Rough figures, taken from calculations and perturbed at random.

The table lists the approximate r2SCAN barrier to migration in the [0 1 0] direction for interstitial Mg (Mg<sub>i</sub>) diffusion in θ-alumina (2+ charge state) as 0.62 eV.
The short answer is that the approximate HSE06 migration energy for two-dimensional diffusion in the (0 1 0) plane for diffusion of Hf-site In via Hf vacancies in polar orthorhombic hafnium oxide (5- charge state) (remark: The guest and the vacancy have formal charges of one sign, so they may repel, and be kept together only by the definition; The r2SCAN search in 96 sites also met a path whose top is at only about 2.2 eV) is 3.13 eV.
In the case of Cu migration by the interstitial mechanism in SrTiO3 (I4/mcm, tetragonal, charge +2, unpaired electrons: 1), the three-dimensional migration energy from approximate HSE06 is about 2.10 eV.
The approximate HSE06 prediction for the three-dimensional migration energy of diffusion of O-site F via O vacancies in rhombohedral lanthanum aluminate (3+ charge state) (remark: The guest and the vacancy have formal charges of one sign, so they may repel, and be kept together only by the definition) is about 0.04 eV.
Approximate HSE06 | diffusion of Ga-site Sc via Ga vacancies in gallium phosphide (GaP) (3- charge state) | three-dimensional migration energy | about 2.22 eV
